Surrogate-model predictions

We ran ML-estimated r2SCAN+rVV10 on a film of NbC(100) on MoP(0001) and found that its W_sep is 4.2 J m-2.
We ran ML-estimated r2SCAN+rVV10 on Im-3m K(100) on Cmcm YGe3(010) and found that its W_sep is 1.34 J m-2.
When a film of RhTe(10-11) on Sb(0001) is calculated with ML-estimated r2SCAN+rVV10, the W_sep is 1.23 J m-2.
We ran ML-estimated r2SCAN+rVV10 on a film of ScN(100) on BeO2H2(001) and found that its W_sep is 0.79 J m-2.
When a film of ThSe(100) on PrHg(100) is calculated with ML-estimated r2SCAN+rVV10, the W_sep is 1.38 J m-2.
When a film of Gd3BiO3(100) on InS(100) is calculated with ML-estimated r2SCAN+rVV10, the W_sep is 1.25 J m-2.
We ran ML-estimated r2SCAN+rVV10 on a film of PdGa(111) on TiS2(0001) (remark: this method failed a lab check: work of separation) and found that its W_sep is 1.22 J m-2.
We ran ML-estimated r2SCAN+rVV10 on a film of ScB12(100) on NdHg(100) and found that its W_sep is 3.7 J m-2.